Within ML-r2SCAN shifted to the HSE06 gap + SOC, BiGaO3 in P1, No. 1 is found to have a direct-transition absorption coefficient α(589 nm) of 0.0 per μm.
Within ML-r2SCAN+rVV10, Ge2BiAsSe2 in P3m1, No. 156 is found to have a Fermi-level density of states of 0.062 per eV per atom.